Rough figures, taken from calculations and perturbed at random

| formula | space group | system | theory | remark | result |
|---|---|---|---|---|---|
| HfO2 | Pca21 | Sc on Hf's site next to Ti on Hf's site | approximate HSE06 | some electrons of Sc_Hf–Ti_Hf(-6) may be the host's own; Sc_Hf–Ti_Hf(-6) may not be converged | (−3/−6) charge transition level above the VBM 6.03 eV |
| diamond cubic silicon | - | pair made of a substitutional carbon impurity and a substitutional platinum impurity (C_Si–Pt_Si) | approximate HSE06 | - | (0/−1) charge transition level above the VBM 0.93 eV |
| diamond (carbon) | - | pair made of a substitutional aluminum impurity and a substitutional silicon impurity (Al_C–Si_C) | approximate HSE06 | - | (−1/−3) charge transition level above the VBM 4.81 eV |
| alpha-Al2O3 | R-3c | vacancy of O next to interstitial H | approximate HSE06 | - | (−1/−3) charge transition level above the VBM 8.1 eV |
| disilicon dinitride oxide (Si2N2O) | Cmc2_1, no. 36 | pair made of a carbon-on-nitrogen substitution and antisite oxygen on the nitrogen sublattice (C_N–O_N) | approximate HSE06 | C_N–O_N(0) has rearranged away from the named sites | (0/−2) charge transition level above the VBM 5.02 eV |
| wurtzite gallium nitride | - | pair made of an oxygen-on-nitrogen substitution and a vacant nitrogen site (O_N–Va_N) | approximate HSE06 | - | (+1/0) charge transition level above the VBM 2.34 eV |
| rutile tin dioxide | - | pair made of an aluminum-on-tin substitution and a zinc-on-tin substitution (Al_Sn–Zn_Sn) | approximate HSE06 | - | (−2/−3) charge transition level above the VBM 2.02 eV |
| HZO (HfZrO4) | Pc, no. 7 | pair made of a fluorine-on-oxygen substitution and a tungsten-on-hafnium substitution (F_O–W_Hf), ordered mixed crystal | approximate HSE06 | - | (+3/+2) charge transition level above the VBM 2.7 eV |
| h-BN | P63/mmc | vacancy of B next to a vacancy of N | approximate HSE06 | the host may rearrange around v_B–v_N(-2) | (−1/−2) charge transition level above the VBM 4.14 eV |
| bixbyite indium oxide | - | pair made of a nitrogen-on-oxygen substitution and a vacant oxygen site (N_O–Va_O) | approximate HSE06 | the host may rearrange around N_O–v_O(+6); N_O–v_O(+6) may not be converged; the host may rearrange around N_O–v_O(+4) | (+6/+4) charge transition level above the VBM 0.69 eV |
| alpha-quartz GeO2 | P3121 | vacancy of Ge next to interstitial H | approximate HSE06 | v_Ge–H_i(+1) can rearrange into a lower defect; v_Ge–H_i can rearrange into a lower defect | (+1/0) charge transition level above the VBM 2.32 eV |